# Surrogate-model predictions for known or invented materials (not simulated directly)

- a-Si0.73Al0.27O1.311N0.37: ML-r²SCAN with HSE06's shift (remark: a learned potential made the glass; this method failed a lab check) predicted optical gap E_opt from Tauc extrapolation 5.80 eV
- amorphous Hf36Al34Zr26La4 oxide: ML-r²SCAN with HSE06's shift (remark: a learned potential made the glass; this method failed a lab check) predicted optical gap E_opt from Tauc extrapolation 5.44 eV
- amorphous 51.5HfO2-12.9Y2O3-25.8ZrO2-9.8Nb2O5 (mol%): ML-r²SCAN with HSE06's shift (remark: a learned potential made the glass; this method failed a lab check) predicted optical gap E_opt from Tauc extrapolation 4.53 eV
- amorphous 36.4Al2O3-45ZrO2-18.6Y2O3 (mol%): ML-r²SCAN with HSE06's shift (remark: a learned potential made the glass; this method failed a lab check) predicted optical gap E_opt from Tauc extrapolation 5.50 eV
- amorphous 67.5SiO2-26.5B2O3-6P2O5 (mol%): ML-r²SCAN with HSE06's shift (remark: a learned potential made the glass; this method failed a lab check) predicted optical gap E_opt from Tauc extrapolation 8.07 eV
- amorphous 73ZrO2-27MgO (mol%): ML-r²SCAN with HSE06's shift (remark: a learned potential made the glass; this method failed a lab check) predicted optical gap E_opt from Tauc extrapolation 5.23 eV
- amorphous Si70Zr17Hf13 oxide: ML-r²SCAN with HSE06's shift (remark: a learned potential made the glass; this method failed a lab check) predicted optical gap E_opt from Tauc extrapolation 5.93 eV
- amorphous 87SiO2-13Na2O (mol%): ML-r²SCAN with HSE06's shift (remark: a learned potential made the glass; this method failed a lab check) predicted optical gap E_opt from Tauc extrapolation 6.45 eV
- a-Zr0.7Lu0.3O1.511N0.226: ML-r²SCAN with HSE06's shift (remark: a learned potential made the glass; this method failed a lab check) predicted optical gap E_opt from Tauc extrapolation 3.90 eV
- a-Ga16In12Se72: ML-r²SCAN with HSE06's shift (remark: a learned potential made the glass; this method failed a lab check) predicted optical gap E_opt from Tauc extrapolation 1.33 eV
- amorphous Ti56Ge27Al12La5 oxide: ML-r²SCAN with HSE06's shift (remark: a learned potential made the glass; this method failed a lab check) predicted optical gap E_opt from Tauc extrapolation 4.27 eV
- a-Ti58Te31As11: ML-r²SCAN with HSE06's shift (remark: a learned potential made the glass; this method failed a lab check) predicted optical gap E_opt from Tauc extrapolation 2.26 eV
- a-Hf0.93Al0.07O1.152N0.542: ML-r²SCAN with HSE06's shift (remark: a learned potential made the glass; this method failed a lab check) predicted optical gap E_opt from Tauc extrapolation 3.63 eV
- a-La0.6Sc0.4O1.265N0.156: ML-r²SCAN with HSE06's shift (remark: a learned potential made the glass; this method failed a lab check) predicted optical gap E_opt from Tauc extrapolation 3.61 eV
- amorphous Ba37Zr35W18La10 oxide: ML-r²SCAN with HSE06's shift (remark: a learned potential made the glass; this method failed a lab check) predicted optical gap E_opt from Tauc extrapolation 4.67 eV
- amorphous 29.9Sc2O3-27.6Ta2O5-42.5WO3 (mol%): ML-r²SCAN with HSE06's shift (remark: a learned potential made the glass; this method failed a lab check) predicted optical gap E_opt from Tauc extrapolation 4.34 eV
- amorphous Se65Y23Si12 oxide: ML-r²SCAN with HSE06's shift (remark: a learned potential made the glass; this method failed a lab check) predicted optical gap E_opt from Tauc extrapolation 4.80 eV
- a-Ge7Te60S33: ML-r²SCAN with HSE06's shift (remark: a learned potential made the glass; this method failed a lab check) predicted optical gap E_opt from Tauc extrapolation 0.67 eV
- a-Ge11Al14Se60Sb15: ML-r²SCAN with HSE06's shift (remark: a learned potential made the glass; this method failed a lab check) predicted optical gap E_opt from Tauc extrapolation 1.69 eV
- amorphous Ge24S76: ML-r²SCAN with HSE06's shift (remark: a learned potential made the glass; this method failed a lab check) predicted optical gap E_opt from Tauc extrapolation 2.42 eV
- amorphous 43.9B2O3-33.1SiO2-23CaO (mol%): ML-r²SCAN with HSE06's shift (remark: a learned potential made the glass; this method failed a lab check) predicted optical gap E_opt from Tauc extrapolation 7.19 eV
- amorphous 52.7Y2O3-32.1ZrO2-15.3TiO2 (mol%): ML-r²SCAN with HSE06's shift (remark: a learned potential made the glass; this method failed a lab check) predicted optical gap E_opt from Tauc extrapolation 4.66 eV
- amorphous 92.5SiO2-4.8Al2O3-2.7P2O5 (mol%): ML-r²SCAN with HSE06's shift (remark: a learned potential made the glass; this method failed a lab check) predicted optical gap E_opt from Tauc extrapolation 7.57 eV
- amorphous Nb50Se50: ML-r²SCAN with HSE06's shift (remark: a learned potential made the glass; this method failed a lab check) predicted optical gap E_opt from Tauc extrapolation 2.30 eV
- amorphous 90.7ZnO-9.3Ta2O5 (mol%): ML-r²SCAN with HSE06's shift (remark: a learned potential made the glass; this method failed a lab check) predicted optical gap E_opt from Tauc extrapolation 3.21 eV
- a-Al0.86Ge0.14O0.628N0.628: ML-r²SCAN with HSE06's shift (remark: a learned potential made the glass; this method failed a lab check) predicted optical gap E_opt from Tauc extrapolation 3.98 eV
- a-TiO1.106N0.596: ML-r²SCAN with HSE06's shift (remark: a learned potential made the glass; this method failed a lab check) predicted optical gap E_opt from Tauc extrapolation 3.02 eV
- amorphous 54.2SiO2-41.7BaO-4.2Y2O3 (mol%): ML-r²SCAN with HSE06's shift (remark: a learned potential made the glass; this method failed a lab check) predicted optical gap E_opt from Tauc extrapolation 6.02 eV
- a-Al0.72Si0.14B0.14O0.628N0.628: ML-r²SCAN with HSE06's shift (remark: a learned potential made the glass; this method failed a lab check) predicted optical gap E_opt from Tauc extrapolation 4.70 eV
- amorphous 65.2Al2O3-26.1GeO2-8.7Ta2O5 (mol%): ML-r²SCAN with HSE06's shift (remark: a learned potential made the glass; this method failed a lab check) predicted optical gap E_opt from Tauc extrapolation 5.15 eV
- amorphous Ge30Se34Te36: ML-r²SCAN with HSE06's shift (remark: a learned potential made the glass; this method failed a lab check) predicted optical gap E_opt from Tauc extrapolation 0.88 eV
- a-Ge52Ga8Se23Ti17: ML-r²SCAN with HSE06's shift (remark: a learned potential made the glass; this method failed a lab check) predicted optical gap E_opt from Tauc extrapolation 1.08 eV